According to an ML model of a learned potential, amorphous yttrium magnesium silicon oxide (Y0.74Mg0.17Si0.09O1.46) has a mass density (ρ) of 4.61 g/cm³.
According to an ML model of a learned potential, amorphous Si-Sr-O (cation ratio Si:Sr = 77:23) has a mass density (ρ) of 2.77 g/cm³.
According to an ML model of a learned potential, amorphous silicon tantalum yttrium titanium oxide (Si0.53Ta0.21Y0.21Ti0.05O2) has a mass density (ρ) of 4.02 g/cm³.
According to an ML model of a learned potential, amorphous Si71La29 oxynitride with 17% N has a mass density (ρ) of 3.75 g/cm³.
According to an ML model of a learned potential, amorphous La47S31Y22 oxynitride with 29% N has a mass density (ρ) of 5.32 g/cm³.
According to an ML model of a learned potential, amorphous Al64As36 oxide has a mass density (ρ) of 3.30 g/cm³.
According to an ML model of a learned potential, amorphous Si28.5Sr11.7O41.9N17.9 has a mass density (ρ) of 3.22 g/cm³.
According to an ML model of a learned potential, amorphous aluminum silicon titanium oxide (Al0.44Si0.41Ti0.15O1.78) has a mass density (ρ) of 2.62 g/cm³.
At the ML model of a learned potential level, amorphous Si48S52 shows a mass density (ρ) of 1.95 g/cm³.
According to an ML model of a learned potential, amorphous Te-As-Ga (31 at.% As and 14 at.% Ga, balance Te) has a mass density (ρ) of 5.26 g/cm³.
According to an ML model of a learned potential, amorphous Si19Ge67Sb14 has a mass density (ρ) of 4.81 g/cm³.
According to an ML model of a learned potential, amorphous Ge17Sb15Ga16Se52 has a mass density (ρ) of 4.94 g/cm³.